# Output of a DFT surrogate for real and hypothetical materials (not calculations)

We ran ML-r2SCAN on tetragonal BaY2Al2 [I4/mmm] and found that its universal anisotropy is 0.8. We ran ML-r2SCAN on tetragonal ScSi3Ni14SbPt2 [P-4m2] and found that its universal anisotropy is 0.20. We ran ML-r2SCAN on orthorhombic Ca3Sb3Zn [Cmcm] and found that its universal anisotropy is 0.6. We ran ML-r2SCAN on tetragonal Sc5Ru4Au [P4/mmm] and found that its universal anisotropy is 0.3.